{"compound": "SrCd(O₂)₂", "space_group": "#161", "method": "ML-r2SCANh", "remark": "without LO-TO splitting", "top optical phonon [cm-1]": 910}
{"compound": "Ga2NP", "space_group": "I-42d", "system": "(114) surface, from the bulk band edges", "method": "ML-r2SCAN", "ionization energy [eV]": 5.5}